Neural-network predictions for known or invented materials (not calculations).

[ML-r2SCAN + spin-orbit coupling] C₃₆H₂₆Cl₂Fe₂I₈ (P1̄, no. 2): r2SCAN band gap with spin-orbit coupling = 1.95 eV
[ML-r2SCAN+rVV10] Ag₅AuTe₄ (C2/m, no. 12): cohesive energy per atom = 2.95 eV per atom